## GeS2 (Fdd2), Pt on Ge's site
ML-HSE06 hybrid DFT results
remark: further charges may be stable
ε(-/0) − Ev: 2.12 eV

## ordered Ge0.3125Si0.6875 (Cm, no. 8), Ni_{Ge}, at the allowed chemical potentials that minimize its formation energy
ML-r2SCAN with HSE06 band edges results
remark: further charges may be stable
formation energy ΔEf with the Fermi level at the center of the bandgap: 2.34 eV

## Cd3SnB8O16 (P63, no. 173)
ML-r2SCAN meta-GGA results
incompressibility: 147 GPa

## IrBa3O6 (I4/m, no. 87), oxygen hopping between interstitial positions, path: the easiest
ML-r2SCAN on a learned potential's paths results
migration barrier: 0.89 eV

## Al3Rh5(1 1 2) surface (I4/mcm, no. 140)
ML-r2SCAN meta-GGA results
electron work function: 4.56 eV

## ScRu5Al4 (P-62m)
ML-r2SCAN meta-GGA results
predicted bandgap: 0.00 eV

## I41/amd Zr9S2(110) with a R3m Sb2TeSe2(0001) overlayer
ML-r2SCAN+rVV10 results
remark: this method failed a lab check
separation work: 2.86 J/m2

## F-43m CuI(110) on Fm-3m MgS(100)
ML-r2SCAN+rVV10 with HSE06 band edges results
valence-band offset (CuI minus MgS): 1.07 eV

## amorphous Si73Zr18Ti9 oxide
ML-r2SCAN with HSE06's shift results
remark: a learned potential made the glass; this method failed a lab check
predicted optical band gap (Tauc): 5.03 eV

## SnZr8O17 (I4/mcm, no. 140)
ML-r2SCAN meta-GGA results
shear modulus: 72 GPa

## Ag4Sb3Se8 (R-3m, no. 166)
ML-r2SCAN+rVV10 results
predicted bandgap: 0.00 eV

## IrRhCo4(0 1 1) surface (Immm, no. 71)
ML-BEEF-vdW, on RPBE's structures results
OH adsorption energy (BEEF-vdW): -0.31 eV